Surrogate-model predictions

When Si on Ga's site next to a vacancy of N in wurtzite GaN (P63mc) is calculated with ML-estimated HSE (remark: shallow levels aren't counted), the trap level E_t − E_v (+/0) is 2.63 eV. We ran surrogate HSE on the Ca-Zr pair (Ca_Cd–Zr_Cd) in cubic CdTe and found that its E_b (neutral defects, > 0 is attractive) is 0.05 eV. We ran estimated HSE on the C-Co pair (Cᵢ–Coᵢ) in diamond cubic Si (No. 227) and found that its E_b ((Cᵢ–Coᵢ)⁰ formed from Cᵢ⁻ + Coᵢ⁺, > 0 is attractive) is 1.48 eV. When W on La's site next to interstitial Li in rhombohedral LaAlO3 (R-3c) is calculated with estimated HSE, the E_b ((W_La–Liᵢ)²⁻ formed from W_La²⁻ + Liᵢ⁺ + e⁻, > 0 is attractive) is 1.12 eV.